These calculated values have been blurred a little, so none is exact.

The approximate PBE0 metastable transition level above valence band (-1/-2) for Ca on Zr's site in monoclinic ZrO2 (P21/c) is 0.63 eV.
The short answer is that the approximate r2SCAN+rVV10 with HSE06 band edges valence offset (film less substrate) for cubic ZnS(110) with a monoclinic Nb2O5(100) overlayer is -2.14 eV.
Turning to Mg on Hf's site next to Ta on Hf's site in HfO2 (Pca21) (remark: some electrons of Mg_Hf–Ta_Hf(-5) may be the host's own; Mg_Hf–Ta_Hf(-5) may not be converged), the approximate hybrid DFT (HSE06) metastable transition level below conduction band (-4/-5) amounts to 0.68 eV.
For the migration barrier (within the (0 0 1) plane) for Pd_i diffusion in rhombohedral FOY (q=+2) (remark: In r2SCAN the search met a form with two or more host atoms on other elements' sites, 2.6 eV under the path's top; The r2SCAN search in 96 sites also met a path whose top is at only about 2.2 eV), the approximate DFT (r2SCAN) value is 3.23 eV.
Q: What is the approximate hybrid DFT (HSE06) binding energy (positive if they attract) (P_C(+1) + H_i(0) → P_C–H_i(+1)) for the P_C–H_i complex in cubic diamond (C)? A: -0.17 eV.
The approximate hybrid DFT (HSE06) number for the migration barrier (along [0 0 1]) of O_i diffusion in β-N4Si3 (q=0) is about 0.70 eV.
